Values estimated by a neural network for real and hypothetical materials.

ML-r2SCAN gives IrMo5CoCr5V12 (I-4m2, tetragonal) a plasma frequency of 4.2 eV.
ML-r2SCAN gives Sc8OsSn2 (C2/m) a plasma frequency of 1.5 eV.
ML-r2SCAN predicts that Sc2Pd3Ag3 (P63/mmc) has a plasma frequency of 3.9 eV.
ML-r2SCAN gives ZnNiMn2N (P4/mmm, tetragonal) a plasma frequency of 3.0 eV.
ML-r2SCAN predicts that Zn4Au5Ni (P4/mmm, tetragonal) has a plasma frequency of 7.5 eV.
ML-r2SCAN gives Ag7Al14La2Na (Pm, monoclinic) a plasma frequency of 3.6 eV.
ML-r2SCAN predicts that Cu2Sr5Ge (I4/mcm, tetragonal) has a plasma frequency of 1.9 eV.
ML-r2SCAN predicts that ZnRhNiGe (I-4m2, tetragonal) has a plasma frequency of 6.0 eV.
ML-r2SCAN predicts that In7CaSrBa (Imm2, orthorhombic) has a plasma frequency of 3.4 eV.
ML-r2SCAN predicts that Pd3TmSr2Ge4 (P-4m2, tetragonal) has a plasma frequency of 4.1 eV.
ML-r2SCAN gives TiNiP2 (P4/nmm) a plasma frequency of 3.6 eV.
ML-r2SCAN predicts that InPd2Ca (P2_1/m, monoclinic) has a plasma frequency of 5.2 eV.